Estimated by a model fitted to DFT

Calculations on the Al_i–S_O pair in α-Al2O3 with ML-HSE06 (remark: shallow levels aren't counted) yield a (3+/+) defect level above the top of the valence band of 5.93 eV.
With ML-HSE06, we obtain for the N_O–Be_Hf pair in monoclinic HfO2 (remark: shallow levels aren't counted) a (0/3-) defect level above the top of the valence band of 2.75 eV.
Calculations on the Sn_Si–Mg_Si pair in 4H-SiC with surrogate HSE06 yield a pairing energy for Mg_Si[+] + Sn_Si[0] ⇌ (Mg_Si–Sn_Si)[+] (> 0 is attractive) of -0.04 eV.
With ML-predicted HSE06, we obtain for the K_i–Co_i pair in wurtzite AlN (P63mc, hexagonal) a pairing energy for Co_i[+] + K_i[+] ⇌ (Co_i–K_i)[2+] (> 0 is attractive) of -0.32 eV.
Calculations on Ag on Zr's site next to Nb on Zr's site in monoclinic ZrO2 (P21/c) with surrogate HSE06 yield a pairing energy for Ag_Zr[3-] + Nb_Zr[+] ⇌ (Ag_Zr–Nb_Zr)[2-] (> 0 is attractive) of 0.82 eV.